Machine-learning estimates, not calculations

| compound | space group | system | method | result |
|---|---|---|---|---|
| wurtzite GaN | - | hafnium substituting for gallium paired with a vacancy on the gallium site | surrogate HSE06 | defect-pair binding energy for Hf_Ga(+1) + v_Ga(-2) → Hf_Ga–v_Ga(-1) 1.49 eV |
| β-Si3N4 | - | Mn_Si substitution next to P in place of one Si atom | ML-HSE06 | Fermi-level-dependent binding energy at the conduction band's bottom -1.57 eV |
| zinc-blende InP | F-43m | interstitial Cu next to interstitial vanadium (V, which isn't a vacancy) | ML-estimated HSE06 | binding energy Eb for Cu_i^• + vanadium_i^••• -> (Cu_i–vanadium_i)^•••• (> 0 is attractive) -0.67 eV |
| bixbyite In2O3 | Ia-3 | single Ti atom replacing In and the N_O substitutional defect side by side | estimated HSE06 | pair binding energy (N_O(+1) + Ti_In(+1) → N_O–Ti_In(+2)) 0.22 eV |
| HfZrO4 | Pc | nearest-neighbour configuration of the Ta-on-Hf substitution and a single Mn atom replacing Zr, an ordered alloy | ML-HSE06 | equilibrium binding energy at mid-gap 0.55 eV |
| 2H-WSe2 | P63/mmc | V_Se-C_i complex | ML-predicted HSE06 | binding energy (positive if they attract) (between neutral defects) 2.54 eV |
| crystalline InGaZnO4, with Ga and Zn ordered in rows | - | In_i interstitial beside a Sn_In substitution | ML-predicted HSE06 | binding energy (Fermi level at mid-gap) -1.22 eV |
| germanium | - | Si on Ge's site next to interstitial Be | ML-predicted HSE06 | binding energy (positive if they attract) (between neutral defects) 0.26 eV |